Estimates for ideal, clean interfaces

ML-r²SCAN+rVV10 run on Fm-3m Rh(111) on P63mc CdS(10-10) (remark: this method failed a lab check: work of separation) finished: work of interfacial separation = 1.7 J m⁻²
ML-r²SCAN+rVV10 run on MgS (100)/Sr₂In₂O₅ (100) stack finished: work of interfacial separation = 1.5 J m⁻²
ML-r²SCAN+rVV10 run on Sr₂Si (001)/K₂PtS₂ (001) stack finished: work of interfacial separation = 0.6 J m⁻²
ML-r²SCAN+rVV10 run on Fm-3m Rh(111) on Fm-3m GdSb(100) finished: work of interfacial separation = 3.1 J m⁻²
ML-r²SCAN+rVV10 run on FeAl₃Si₂ (100)/VB₂ (101̄2) stack finished: work of interfacial separation = 3.3 J m⁻²
ML-r²SCAN+rVV10 run on TiGe₂ (111)/YP (100) stack finished: work of interfacial separation = 1 J m⁻²
ML-r²SCAN+rVV10 run on ScGe (010)/Pt₃Ge₂ (001) stack finished: work of interfacial separation = 2.2 J m⁻²
ML-r²SCAN+rVV10 run on Li₂O (111)/InGaO₃ (0001) stack finished: work of interfacial separation = 0.7 J m⁻²